Surrogate-model predictions

| formula | theory | remark | work of separation [J/m2] |
|---|---|---|---|
| Pm-3m TiRu(110) on I4/mmm In(001) | ML-predicted r2SCAN+rVV10 | - | 2.74 |
| orthorhombic LaBO3(011)/trigonal GeO2(10-10) stack | ML-predicted r2SCAN+rVV10 | - | 1.82 |
| film of Rh(111) on LaScO3(010) | ML-predicted r2SCAN+rVV10 | this method failed a lab check: a work of adhesion's change between two substrates | 1.58 |
| tetragonal CdZnTe2(100) [zincblende (110)]/stannite-type Cu2CdGeTe4(103) stack | ML-predicted r2SCAN+rVV10 | - | 0.43 |